## tetragonal AgAlSe$_{2}$(101)/cubic RbMnF$_{3}$(100) heterojunction
ML-r²SCAN+rVV10 with HSE06 band edges results
CBM of AgAlSe$_{2}$ relative to RbMnF$_{3}$: -1.98 eV

## cubic AlAs(110)/tetragonal GdVO$_{4}$(100) interface
ML-r²SCAN+rVV10 results
shortest distance across the interface: 1.82 angstrom

## Sc2BRuPt2Rh12 [R-3]
ML-DFT-r2SCAN results
small-sphere absorption in water over the 400–700 nm range: 10.5 μm²/μm³

## monoclinic LiCs$_{3}$F$_{4}$ [C2/m]
ML-r²SCAN shifted to the HSE06 gap results
optical constant n at 589 nm: 1.52

## triclinic Mo$_{4}$Y$_{5}$O$_{16}$ [P1]
ML-r²SCAN+U and PBEsol+U results
summed IR intensity ΣI_IR: 26518 km/mol

## rhombohedral H$_{3}$Ga$_{3}$HfO$_{8}$ [R-3m]
ML-r²SCAN shifted to the HSE06 gap results
photon energy hν at the 10 per micron onset of direct absorption: 6.58 eV

## orthorhombic PdRuW [Cmcm]
ML-DFT-r2SCAN results
incompressibility K: 275 GPa

## tetragonal Ir$_{2}$MoNb [I4/mmm]
ML-DFT-r2SCAN results
mass density: 15.6 g/cm³

## monoclinic Cu$_{2}$Tb$_{2}$SN$_{2}$O$_{9}$ [Cc]
ML-DFT-r2SCAN results
maximum longitudinal piezoelectric voltage coefficient g$_{33}$*: 43 mV m/N

## monoclinic Ba$_{10}$Te$_{2}$H$_{6}$Se$_{7}$ [C2]
ML-DFT-HSE06 results
linear birefringence: 0.023

## monoclinic Pt$_{7}$Tl$_{14}$MgBr$_{16}$Cl$_{14}$ [C2/m]
ML-r²SCAN+rVV10 results
effective mass of electrons along the crystallographic c axis: 0.59 m₀

## triclinic W$_{3}$Rh$_{7}$PtAl$_{3}$Ca$_{3}$ [P1]
ML-DFT-r2SCAN results
lowest volume plasmon energy E$_{p}$: 14.3 eV